Machine-learning estimates, not calculations

ML-estimated r2SCAN+rVV10 gives Pm-3m NbRh3(100) on P4mm PbTiO3(210) (remark: this method failed a lab check: work of separation) an interfacial work of separation of 2.5 J/m².
ML-estimated r2SCAN+rVV10 predicts that Nb3Pt (110) (Pm-3n)/LiTa3O8 (110) (C2/c) (remark: this method failed a lab check: work of separation) has an interfacial work of separation of 2.8 J/m².
ML-estimated r2SCAN+rVV10 predicts that Dy (10-10) (P6_3/mmc)/ScNi2 (100) (Fd-3m) has an interfacial work of separation of 3.1 J/m².
ML-estimated r2SCAN+rVV10 predicts that HoTl (100) (Pm-3m)/Ba3P4 (110) (Fdd2) (remark: this method failed a lab check: work of separation) has an interfacial work of separation of 1.8 J/m².
ML-estimated r2SCAN+rVV10 predicts that Pnma Ir3Si4(100) on P4/mmm TiAl(110) has an interfacial work of separation of 3.5 J/m².
ML-estimated r2SCAN+rVV10 predicts that Nb5N6 (0001) (P6_3/mcm)/MgS (100) (Fm-3m) (remark: this method failed a lab check: work of separation) has an interfacial work of separation of 1.3 J/m².
ML-estimated r2SCAN+rVV10 gives FeNi (101) (P4/mmm)/Mo (110) (Im-3m) an interfacial work of separation of 5 J/m².
ML-estimated r2SCAN+rVV10 gives C (0001) (P6_3/mmc)/Hf2N2S (0001) (P-3m1) (remark: this method failed a lab check: work of separation) an interfacial work of separation of 0.4 J/m².
ML-estimated r2SCAN+rVV10 gives P-62m Pd2Si(0001) on P63/mmc Pm(0001) an interfacial work of separation of 3.5 J/m².
ML-estimated r2SCAN+rVV10 predicts that Pm-3m Ti3InN(110) on Im-3m K(110) has an interfacial work of separation of 1.1 J/m².
ML-estimated r2SCAN+rVV10 predicts that NdAlO3 (10-11) (R-3c)/NaI (100) (Fm-3m) has an interfacial work of separation of 0.4 J/m².
ML-estimated r2SCAN+rVV10 gives InTe (111) (Fm-3m)/Nb3Si2 (111) (P4/mbm) an interfacial work of separation of 2.2 J/m².
ML-estimated r2SCAN+rVV10 predicts that OsAs2 (010) (Pnnm)/HfO2 (111) (Fm-3m) has an interfacial work of separation of 0.8 J/m².
ML-estimated r2SCAN+rVV10 gives Os (10-11) (P6_3/mmc)/NiAl (110) (Pm-3m) an interfacial work of separation of 4.8 J/m².
ML-estimated r2SCAN+rVV10 predicts that I4/mcm Ta2B(211) on I4/mcm Mo5Ge3(110) has an interfacial work of separation of 4.5 J/m².
ML-estimated r2SCAN+rVV10 gives Ni (111) (Fm-3m)/YSi2 (103) (I4_1/amd) an interfacial work of separation of 3.3 J/m².
ML-estimated r2SCAN+rVV10 gives Rh2P (111) (Fm-3m)/In (001) (I4/mmm) an interfacial work of separation of 2.2 J/m².
ML-estimated r2SCAN+rVV10 gives In(101) on WSi-ended W5Si3(110) (W5Si3 structure) (remark: this method has passed no lab check, and failed one on pairs that react) an interfacial work of separation of 2.5 J/m².
ML-estimated r2SCAN+rVV10 gives Ag (100) (Fm-3m)/Li (100) (Im-3m) an interfacial work of separation of 1.8 J/m².
ML-estimated r2SCAN+rVV10 gives Cu3NbSe4 (110) (P-43m)/TmOI (001) (P4/nmm) an interfacial work of separation of 0.3 J/m².
ML-estimated r2SCAN+rVV10 gives P63/mmc LiO(10-12) on Pa-3 MgSe2(100) an interfacial work of separation of 1.2 J/m².
ML-estimated r2SCAN+rVV10 gives CuZn (110) in contact with TaN-terminated Ta2N (10−11) (remark: this method has passed no lab check, and failed one on pairs that react) an interfacial work of separation of 2.5 J/m².
ML-estimated r2SCAN+rVV10 predicts that NiB (111) (Cmcm)/Au (110) (Fm-3m) has an interfacial work of separation of 2.5 J/m².
ML-estimated r2SCAN+rVV10 predicts that Cu (100) (Fm-3m)/KCuO2 (010) (Cmcm) (remark: this method failed a lab check: work of separation) has an interfacial work of separation of 0.3 J/m².
ML-estimated r2SCAN+rVV10 gives ThGe (100) (Fm-3m)/NdPt2 (100) (Fd-3m) an interfacial work of separation of 2.6 J/m².
ML-estimated r2SCAN+rVV10 predicts that RuAl(110) on Sc2O3(110) (bixbyite structure) (remark: this method failed a lab check: a work of adhesion's change between two substrates) has an interfacial work of separation of 1.4 J/m².
ML-estimated r2SCAN+rVV10 predicts that Pd2Ge (11-21) (P-62m)/Cr2AlC (0001) (P6_3/mmc) has an interfacial work of separation of 4 J/m².
ML-estimated r2SCAN+rVV10 predicts that Ni3Sn4 (001) (C2/m)/BaAgSb (10-10) (P6_3/mmc) (remark: this method failed a lab check: work of separation) has an interfacial work of separation of 1 J/m².
ML-estimated r2SCAN+rVV10 gives LaCuO3 (11-20) (R-3c)/ZrW2 (110) (Fd-3m) an interfacial work of separation of 5.7 J/m².
ML-estimated r2SCAN+rVV10 predicts that Cr(110) on Ga2O3(100) (β-gallia structure) (remark: this method failed a lab check: a work of adhesion's change between two substrates) has an interfacial work of separation of 1.4 J/m².
ML-estimated r2SCAN+rVV10 gives I4/mmm K2MgH4(001) on Fd-3m Ge(100) an interfacial work of separation of 1 J/m².
ML-estimated r2SCAN+rVV10 gives Ta2GaC (0001) (P6_3/mmc)/CoSi (111) (P2_13) an interfacial work of separation of 5.3 J/m².